Estimates, from a fitted model

# ML-estimated linear expansion coefficient [10⁻⁶/K]; ML-estimated thermal conductivity [W/(m K)]
Ta₅Co₃: 8 13.3
CuAg₉F₁₃: 19 0.79
KFeAl₂O₈: 14 3.40
LuH11Br2O6: 25 1.37
Nb₃P: 7.7 5.8
P63/mmc Zr2N0.85O0.15P: 9 14.1
MoOs₂: 5.9 40.7
Na₀.₉₂Rb₀.₀₈I: 45 1.12